Estimates, from a fitted model

For each compound: ML-estimated fundamental band gap [electron volts]; ML-estimated shear modulus [GPa]; ML-estimated fusion temperature [K]; ML-estimated formation energy [eV/atom]; ML-estimated modulus of compression [GPa]
CsDyBa0.95Cd0.05S3: 3.4, 22.7, 1700, -2.18, 40.5
Tb4GaAs0.23Sb0.77S9: 2.2, 31.4, 1500, -1.73, 67
TiH18S2O17 (P21/m): 4.7, 10.2, 420, -1.28, 19.2
YMn2Bi2: 0.11, 25.5, 1300, -0.38, 46.0
CuH7Y5SeBrC2: 1.7, 41.1, 1400, -0.97, 68
EuPr0.2Y0.8CuS3: 1.8, 33.0, 1500, -1.94, 59
Sn0.56Al0.44O2: 4.5, 116, 1900, -2.45, 222
BaRe0.98Zr0.02SCl: 1.3, 25.1, 1500, -1.57, 55
cubic Ba0.06Eu0.94O (Fm-3m, cubic): 1.2, 54, 2300, -3.14, 105
Cd0.69Zn0.31Te: 1.7, 16.5, 1300, -0.53, 43.7
MgO0.8S0.2: 6.1, 97, 2500, -2.81, 128
monoclinic CeTl2P1.95Ba0.05S7 (P21/c, monoclinic): 2.4, 14.2, 1100, -0.92, 28.4
MgIn6Hg4Te14: 1.0, 14.1, 960, -0.38, 28.8
Sr3Ho2(PSe4)4: 2.1, 15.7, 1100, -1.10, 33.0
La0.9Ba0.1CuTeO: 2.2, 29.8, 1700, -2.03, 68
Cs2Cd3I8: 3.3, 5.4, 670, -1.04, 11.0